Approximate values from a learned model for known or invented materials (not simulated directly):

Calculations on Ba2MgBi2 (Cmc21) with ML-r²SCAN and r²SCAN+rVV10 yield an ion-clamped dielectric constant of 10.1.

Calculations on FeSeF7 (R3c) with ML-HSE06, on the structure from r²SCAN+U yield an ion-clamped dielectric constant of 2.40.